Estimates for ideal, clean interfaces

trigonal Ti2O(0001) grown on CsCl-type ThTe(110)
functional: estimated r²SCAN+rVV10
interface separation energy: 2.57 J/m2

tetragonal Ta3B2(100) grown on rhombohedral AgScO2(11-20)
functional: estimated r²SCAN+rVV10
remark: this method failed a lab check: work of separation
interface separation energy: 2.56 J/m2

La(111) deposited on X1 oxyorthosilicate-type La2SiO5(100)
functional: estimated r²SCAN+rVV10
remark: this method failed a lab check: a work of adhesion's change between two substrates
work of interfacial separation per unit area: 1.28 J/m2

tetragonal MoSi2(110) grown on trigonal TiSe2(0001)
functional: estimated r²SCAN+rVV10
interface separation energy: 0.97 J/m2

P21/m NbSe3(10-1) on Pnma ZrGe(001)
functional: estimated r²SCAN+rVV10
interface separation energy: 0.83 J/m2

tetragonal CuAu(101) grown on cubic LaS(100)
functional: estimated r²SCAN+rVV10
interface separation energy: 1.85 J/m2

D03 LaMg3(110) grown on A15 Nb3Au(110)
functional: estimated r²SCAN+rVV10
interface separation energy: 3.16 J/m2

bcc Nb(110) grown on orthorhombic Ti9Se2(100)
functional: estimated r²SCAN+rVV10
interface separation energy: 3.99 J/m2